Machine-learning estimates, not calculations

1. Cmc2_1 MoP2(010) on top of C2/m CuAl(10-1): ML-predicted r2SCAN+rVV10 work of separation 1.81 J/m²
2. P2_1/m MoTe2(001) on top of Pbcn Mo2C(101): ML-predicted r2SCAN+rVV10 work of separation 1.85 J/m²
3. P4/mmm MnPt(110) on P63mc MoN(10-11): ML-predicted r2SCAN+rVV10 work of separation 3.08 J/m²
4. P-6m2 WC(10-10) on Pnma CoB(110): ML-predicted r2SCAN+rVV10 work of separation 4.52 J/m²
5. Pm-3m FeCo(110) on R-3m Ba3V2O8(01-12): ML-predicted r2SCAN+rVV10 (remark: this method failed a lab check: work of separation) work of separation 0.89 J/m²
6. Cmcm Fe3Al2Si4(001) on R-3m NaYS2(0001): ML-predicted r2SCAN+rVV10 (remark: this method failed a lab check: work of separation) work of separation 0.4 J/m²
7. Pm-3m PdCu3(100) on C2/m TaSb2(10-1): ML-predicted r2SCAN+rVV10 work of separation 2.03 J/m²
8. CuZn(110) on TiSi(110) (FeB structure): ML-predicted r2SCAN+rVV10 (remark: this method has passed no lab check, and failed one on pairs that react) work of separation 2.47 J/m²
9. Rh(001) on SnO(001) (litharge structure): ML-predicted r2SCAN+rVV10 (remark: this method failed a lab check: a work of adhesion's change between two substrates) work of separation 2.38 J/m²
10. Pm-3m HfRu(100) on Cmcm CaSO4(010): ML-predicted r2SCAN+rVV10 (remark: this method failed a lab check: work of separation) work of separation 0.74 J/m²
11. Pm-3m SrMg(110) on P63/mmc Hf(10-11): ML-predicted r2SCAN+rVV10 work of separation 1.88 J/m²
12. Cmcm NbB(010) on top of I4/mmm Ba2ZrS4(001): ML-predicted r2SCAN+rVV10 (remark: this method failed a lab check: work of separation) work of separation 1.56 J/m²
13. P6/mmm YSi2(10-11) on top of I4/m Ta4N5(100): ML-predicted r2SCAN+rVV10 work of separation 1.88 J/m²
14. P6_3/mmc MnSb(10-11) on top of I4_122 CdAs2(100): ML-predicted r2SCAN+rVV10 (remark: this method failed a lab check: work of separation) work of separation 1.18 J/m²
15. Fd-3m LaPt2(100) on top of P6_3/mmc Mg(0001): ML-predicted r2SCAN+rVV10 work of separation 2.27 J/m²
16. P6_3/mmc Re(0001) on top of I4/m Ta4N5(001): ML-predicted r2SCAN+rVV10 work of separation 2.99 J/m²
17. P4/nmm LaCuOSe(100) on P4mm BaTiO3(210): ML-predicted r2SCAN+rVV10 work of separation 1.7 J/m²
18. Bi(0001)/Si-ended Ti3SiC2(0001) (312 MAX type) stack: ML-predicted r2SCAN+rVV10 (remark: this method has passed no lab check, and failed one on pairs that react) work of separation 0.7 J/m²
19. Fd-3m MgCu2(110) on top of Pm-3m Ca3SnO(110): ML-predicted r2SCAN+rVV10 (remark: this method failed a lab check: work of separation) work of separation 1.83 J/m²
20. I4/mcm Ta2Ni(211) on top of Ibam Ba2ZnBi2(011): ML-predicted r2SCAN+rVV10 (remark: this method failed a lab check: work of separation) work of separation 2.11 J/m²
21. Fm-3m Pd(100) on top of Cmcm CaAg(111): ML-predicted r2SCAN+rVV10 work of separation 3.2 J/m²
22. Cmcm BaPd(010) on top of Cmcm V2B3(111): ML-predicted r2SCAN+rVV10 work of separation 1.65 J/m²
23. P213 PdGa(111) on C2/m CuAl(001): ML-predicted r2SCAN+rVV10 work of separation 3.04 J/m²
24. Fm-3m Na2Se(110) on C2/c YNbO4(010): ML-predicted r2SCAN+rVV10 work of separation 0.44 J/m²